Estimated by a model fitted to DFT

Crystal & Method & Remark & Ideal work of separation [J m-2] \\
\hline
rock-salt HoAs(100)/cubic LaSe(100) & ML-r2SCAN+rVV10 & - & 0.9 \\
c-BN(100)/γ-Sr2GeSe4(010) & ML-r2SCAN+rVV10 & - & 1.1 \\
orthorhombic BaH2(001)/orthorhombic Ag2BaSnS4(010) & ML-r2SCAN+rVV10 & - & 0.6 \\
I4/m Zr5Te4(100) on I-42d ZnSiAs2(110) & ML-r2SCAN+rVV10 & this method failed a lab check: work of separation & 0.9 \\
TiSi2(001) [Fddd]/C15 HfMo2(111) & ML-r2SCAN+rVV10 & - & 4.7 \\
fcc Ni(100)/cubic Co2MnSi(110) & ML-r2SCAN+rVV10 & - & 4.4 \\
P4/mbm YB4(100) on F-43m GaAs(111)A & ML-r2SCAN+rVV10 & this method failed a lab check: work of separation & 2.2 \\
Na(110) on top of SrF2(110) & ML-r2SCAN+rVV10 & this method failed a lab check: a work of adhesion's change between two substrates & 0.5 \\
P6/mmm SrAg5(11-21) on P2/c YTaO4(001) & ML-r2SCAN+rVV10 & this method failed a lab check: work of separation & 0.9 \\
α-MoB(001)/bcc Cr(100) & ML-r2SCAN+rVV10 & - & 4.2 \\
tetragonal KN3(112)/cubic BaO(100) & ML-r2SCAN+rVV10 & - & 0.3 \\
cubic FeRh(110)/tetragonal BaSe3(100) & ML-r2SCAN+rVV10 & this method failed a lab check: work of separation & 2.5 \\